Estimated by a model fitted to DFT

When a nearest-neighbor pair of substitutional selenium on the fluorine sublattice and substitutional niobium on the calcium sublattice in α-CaF2 is calculated with estimated HSE06 (remark: shallow levels aren't counted), the transition level above valence band (-1/-2) is 8.97 eV.
When Fe in interstitial configuration carrying total charge +2 in ZnTe (zinc-blende) is calculated with ML-r2SCAN, the migration barrier is 0.58 eV.
We ran ML-predicted HSE06 on one Ni atom in an interstitial position adjacent to Ga at a site normally held by O in β-Ga2O3 and found that its binding energy (Fermi level at mid-gap) is -0.81 eV.
We ran surrogate HSE06 on B substituting for In with an extra C atom between lattice sites as its nearest neighbour in zinc-blende InP (F-43m) (remark: shallow levels aren't counted) and found that its ε(+2/+1) referenced to the valence band edge is 0.65 eV.
When migration of interstitial Be in ZnSe (F-43m) (zinc-blende, charge +2) is calculated with estimated r2SCAN, the migration barrier is 0.69 eV.
We ran ML-HSE06 on I_Si–V_Si pair, q = -1 in SiC (4H) and found that its rate-limiting migration barrier is 5.12 eV.
When substitutional Sc on the Si site adjacent to interstitial Ni in silicon is calculated with estimated HSE06 (remark: shallow levels aren't counted), the thermodynamic 0/-1 level above the valence band is 0.71 eV.
We ran surrogate HSE06 on copper at a silicon site next to substitutional tin on the silicon sublattice in zircon-type ZrSiO4 (remark: shallow levels aren't counted) and found that its +1/0 level, VBM-referenced is 0.43 eV.
We ran surrogate HSE06 on interstitial copper beside beryllium replacing a gallium atom in In0.5Ga0.5As, with In and Ga in alternate (001) planes (the real alloy is mostly random) and found that its binding energy (positive if they attract) (between neutral defects) is 1.11 eV.
We ran estimated HSE06 on Ti migration by the interstitial mechanism in CdTe (F-43m) (zinc-blende, charge +1) and found that its long-range migration barrier is 1.06 eV.
When the 1NN complex of C occupying one O site with one Ta atom in place of a host Ge atom in rutile GeO2 is calculated with ML-estimated HSE06, the pair binding energy at total charge +7 is -1.75 eV.
When Na on Zn's site next to Si on O's site in wurtzite ZnO is calculated with ML-HSE06, the defect-pair binding energy for Na_Zn(-1) + Si_O(+2) → Na_Zn–Si_O(+1) is 1.61 eV.
When a single In atom replacing Mo and an extra H atom between lattice sites on neighbouring sites in 2H-MoS2 is calculated with ML-predicted HSE06, the complex binding energy, In_Mo(-2) + H_i(+1) → In_Mo–H_i(-1) is 1.16 eV.
We ran ML-HSE06 on a nearest-neighbor pair of Cu at a Si site and As at a Si site in α-quartz SiO2 and found that its binding energy with the Fermi level at the conduction band's bottom is -1.32 eV.
We ran ML-HSE06 on the C_N-Ga_N complex in beta-Si3N4 (remark: shallow levels aren't counted) and found that its transition level above valence band (-1/-2) is 4.88 eV.
We ran ML-predicted HSE06 on the Sb_Al-Li_i pair in corundum (Al2O3) and found that its pair binding energy (Sb_Al(-2) + Li_i(+1) → Sb_Al–Li_i(-1)) is 1.59 eV.